Machine-learning estimates for possibly hypothetical materials.

Crystal	Space group	Method	Remark	Result
trigonal LaTe$_2$	P-3m1, trigonal	ML-PBEsol + SOC	-	electrical resistivity at 300 K 66 μΩ cm
trigonal CsRb$_2$H$_3$	P-3m1, trigonal	ML-r2SCAN+rVV10	without LO-TO splitting	highest Γ-point phonon frequency 814 cm⁻¹
KB3O4N5	P21/c	ML-r²SCAN	-	effective mass (holes) 11.8 m_e
orthorhombic Li$_2$Mn$_8$Cr$_3$F$_{26}$	Pna2$_1$, orthorhombic	ML-r2SCAN+U and HSE06	-	electronic dielectric constant 2.27